Calculated results with some random noise added

- GaN, Cu(i)^+1, wurtzite: approximate r2SCAN migration energy (within the (0 0 1) plane) 0.48 eV
- SiC (P63mc), +2 state of Be atom at an interstitial site, 4H: approximate r2SCAN activation energy for migration (within the (0 0 1) plane) 2.03 eV
- ZnO (P63mc), interstitial platinum diffusion, wurtzite, charge +1, unpaired electrons: 1: approximate r2SCAN kinetic barrier to long-range diffusion (within the (0 0 1) plane) 0.57 eV
- ZnS (F-43m), interstitial Al atoms in charge state +1, zinc-blende: approximate HSE06 migration barrier (in all three dimensions) 0.27 eV
- ZnSe (F-43m), Pt migration by the interstitial mechanism, zinc-blende, charge 0: approximate r2SCAN migration barrier (in all three dimensions) 0.65 eV
- HfZrO4, +1 state of Ag_int, ordered ferroelectric: approximate r2SCAN migration energy (along [1 0 0]) 1.43 eV
- LaAlO3 (R-3c), H(i)(-1), rhombohedral: approximate HSE06 diffusion barrier (within the (0 0 1) plane) 0.69 eV
- zinc-blende InP, Ti atom at an interstitial site in the +2 charge state, unpaired electrons: 2: approximate r2SCAN energy barrier for diffusion (excluding formation) (in all three dimensions) 1.02 eV
- MgO (Fm-3m), Au atom at an interstitial site, q = -1, rock-salt: approximate HSE06 activation energy for migration (in all three dimensions) 0.94 eV
- TiO2, Br(i) [-1], rutile: approximate r2SCAN (remark: In r2SCAN another form that isn't compact lies up to 0.2 eV below the one that the barrier counts from; The lowest form's or the saddle's largest moves, in the smaller cell and then in HSE06, add up to over 0.8 Å, so HSE06's value is less sure) migration energy (in all three dimensions) 0.9 eV
- YOF (R-3m), H interstitial, q = -1, rhombohedral: approximate r2SCAN migration barrier (in all three dimensions) 1.22 eV
- Si3N4, +1 state of Al_i, β-phase: approximate r2SCAN rate-limiting migration barrier (along [0 0 1]) 0.59 eV